barium palladium germanide BaPd7Ge5 in Imm2; ML-DFT (r2SCAN); plasmonic quality −ε1/ε2 at 633 nm 0.15
gallium yttrium germanide GaY3Ge in Cmcm; ML-DFT (r2SCAN); plasmonic quality −ε1/ε2 at 633 nm 0.04
La-Pd-Ga-Sn compound LaPd5Ga2Sn in Pnma; ML-DFT (r2SCAN); plasmonic quality −ε1/ε2 at 633 nm 0.25
Mn-Pt compound Mn3Pt in P4/mmm; ML-DFT (r2SCAN); plasmonic quality −ε1/ε2 at 633 nm 0.01
Sr-La compound Sr7La5 in Cmmm; ML-DFT (r2SCAN); plasmonic quality −ε1/ε2 at 633 nm 0.64
Y8CTe3Sn3 in R-3m; ML-r2SCAN+rVV10; plasmonic quality −ε1/ε2 at 633 nm 0.00
Hf4Zn3Ir in I4/mmm; ML-DFT (r2SCAN); plasmonic quality −ε1/ε2 at 633 nm 0.04
Cu11NbGe2Se8 in P63/mmc; ML-DFT (r2SCAN); plasmonic quality −ε1/ε2 at 633 nm 0.03
SrRhPtAs2 in I-4m2; ML-DFT (r2SCAN); plasmonic quality −ε1/ε2 at 633 nm 0.17
TmV2 in P63/mmc; ML-DFT (r2SCAN); plasmonic quality −ε1/ε2 at 633 nm 0.06
Mo-Pd-Al compound Mo6PdAl in Pm-3; ML-DFT (r2SCAN); plasmonic quality −ε1/ε2 at 633 nm 0.14
Zn-In-Sn compound Zn2In9Sn in Imm2; ML-DFT (r2SCAN); plasmonic quality −ε1/ε2 at 633 nm 2.23
Ba-Ag-In compound Ba3Ag9In2 in Immm; ML-DFT (r2SCAN); plasmonic quality −ε1/ε2 at 633 nm 0.77
Sr-Au-Al compound SrAu8Al4 in P-6m2; ML-DFT (r2SCAN); plasmonic quality −ε1/ε2 at 633 nm 0.94
Nb3Cr4In16Co5P2 in P63mc; ML-DFT (r2SCAN); plasmonic quality −ε1/ε2 at 633 nm 0.02
Pd-Pt-Hf compound Pd5PtHf6 in Cmmm; ML-DFT (r2SCAN); plasmonic quality −ε1/ε2 at 633 nm 0.93
Ba-Rh-Au compound BaRhAu4 in Pmma; ML-DFT (r2SCAN); plasmonic quality −ε1/ε2 at 633 nm 0.14
Au6Pd14Cu7In6Ba9 in P2/m; ML-DFT (r2SCAN); plasmonic quality −ε1/ε2 at 633 nm 0.25
Sr3Tl5 in Cmcm; ML-DFT (r2SCAN); plasmonic quality −ε1/ε2 at 633 nm 0.74
Mn-Ru-Ir-Al compound MnRuIrAl in P-1; ML-DFT (r2SCAN); plasmonic quality −ε1/ε2 at 633 nm 0.00
Mn3Sc3Hf6Y2La4 in Cm; ML-DFT (r2SCAN); plasmonic quality −ε1/ε2 at 633 nm 0.13
Sr-Sc-Al compound Sr3Sc4Al2 in C2/m; ML-DFT (r2SCAN); plasmonic quality −ε1/ε2 at 633 nm 0.27
Ru2MgNi3Cu4 in P-4m2; ML-DFT (r2SCAN); plasmonic quality −ε1/ε2 at 633 nm 0.41
Sc-Pd compound ScPd5 in P6/mmm; ML-DFT (r2SCAN); plasmonic quality −ε1/ε2 at 633 nm 0.33